crystalline Ir₃Zr/a-ZrO₂ stack by ML-r²SCAN (remark: a learned potential made the glass; this method failed a lab check) -> effective work function 4.37 eV
Au(100) contact to monolayer BiOBr by ML-r2SCAN+rVV10 with HSE06 band edges (remark: this method failed a lab check) -> Schottky barrier height for electrons -0.20 eV
Sn5Se6 (C2/m) by ML-r²SCAN -> plasma energy 2.77 eV
FeV₂O₆ (#12), 300 K by ML-r2SCAN+U -> κ_L (isotopically pure) 4.3 W/(m K)
BaMg₂O₃ (#65) by ML-r²SCAN -> direction-averaged coefficient of linear thermal expansion (CLTE) at 300 K 12.3 ppm/°C
BaNbFeSbO₆ (#7) by ML-HSE -> predicted VBM–CBM gap 2.39 eV
Tl(10-10) contact to monolayer SnS by ML-r2SCAN+rVV10 with HSE06 band edges (remark: this method failed a lab check) -> Schottky barrier height for electrons 0.66 eV
Mn₃RuTe₈ (#148) by ML-optB86b-vdW -> formation energy from the elements -0.12 eV atom⁻¹
V2OF7 (C2/c) by ML-r2SCAN+U and HSE06 -> electronic contribution to the dielectric constant 2.66
Sc₃Ir₅B₂ (#127) by ML-r²SCAN -> room-temperature resistivity 24.4 uOhm cm
Ba5Hg3H (I4/mcm) by ML-r²SCAN -> formation energy from the elements -0.47 eV atom⁻¹
Sb (C2/m), dilute Fe solute by ML-r2SCAN+rVV10 -> E_sol relative to the pure solute element 1.54 eV
amorphous As80Ge20 oxide by ML-r2SCAN+rVV10 (remark: a learned potential made the glass) -> Young's modulus 45.0 GPa
olivine-type CaCoGeO₄ by ML-r2SCAN+U -> hole mass 10.2 m_0
monolayer MoS₂ with an a-Sc₀.₇Si₀.₃O₁.₆₅ overlayer by ML-r2SCAN with hybrid band edges (remark: a learned potential made the glass; this method failed a lab check) -> electron injection barrier 2.71 eV
YAu/Ga₂AsP(110) stack by ML-r2SCAN with HSE06 band edges (remark: this method failed a lab check) -> Schottky barrier height for electrons 0.90 eV
Ta₅Ni₂Sn₂Se₈ (#71) by ML-r2SCAN+rVV10 -> plasma energy 1.88 eV
amorphous Si₀.₄₉Y₀.₂₆Ta₀.₂₅O₁.₉₉₅ by ML-r²SCAN (remark: a learned potential made the glass) -> predicted band gap E_g including band-tail states 4.08 eV
amorphous SiO2/HfO2 with an oxide layer of 75% Gd and 25% Pr by ML-r²SCAN (remark: a learned potential made the glass; this method failed a lab check; the HfO2 is largely crystalline) -> V_th shift -0.496 V
Sr₉Ir₅O₂₄ (#167) by ML-r²SCAN -> shear modulus of elasticity 38.9 GPa
PtO₂N₂ (#166), vacancy on the O sublattice (V_O) by ML-HSE (remark: further charges may be stable) -> (0/-1) level relative to the valence band maximum 2.30 eV
V6Fe2O (C2/m), (001) surface by ML-r²SCAN -> work function 4.32 eV
TaTeO₄(OH) (2L) by ML-r2SCAN+rVV10 (remark: this method failed a lab check) -> interlayer separation energy 0.481 J/m²
Ba₂ZnZr (#10) by ML-r²SCAN -> predicted VBM–CBM gap 0.00 eV
Nb₃Ir/InGaP₂(110) stack by ML-r2SCAN with HSE06 band edges (remark: this method failed a lab check) -> Schottky barrier height for electrons 0.77 eV
β-(In₀.₁₂₅Ga₀.₈₇₅)₂O₃/β-(Al₀.₇₅In₀.₂₅)₂O₃ interface (substrate: β-AlGaO₃(−201)) by an ML model of a dielectric-dependent hybrid + spin-orbit coupling (remark: this method failed a lab check) -> valence band discontinuity ΔE_v (positive if higher in β-In₀.₂₅Ga₁.₇₅O₃) 0.19 eV
Ca₃GaN₃ (#176) by ML-r²SCAN -> isotropic average of the lattice thermal conductivity tensor at 300 K without isotopic disorder (phonon Boltzmann equation, r2SCAN meta-GGA) 7.8 W/(m K)
amorphous Sr75Zr21B4 oxynitride with 40% N by ML-r2SCAN+rVV10 (remark: a learned potential made the glass) -> mass density 4.47 g/cm3
Rb₂PbSn₂Se₄ (#12) by ML-HSE -> predicted VBM–CBM gap 1.11 eV
Zr/Ge(001) stack by ML-r2SCAN with HSE06 band edges (remark: this method failed a lab check) -> Schottky barrier height for electrons 0.38 eV
Cu₂GeTe₃(010) [Imm2]/Ge(100) [Fd-3m] stack by ML-r2SCAN+rVV10 with HSE06 band edges (remark: this method failed a lab check) -> Schottky barrier height for electrons 0.71 eV
ZnSiAsP (#44), 300 K by ML-r²SCAN -> κ_L (isotopically pure) 25.3 W/(m K)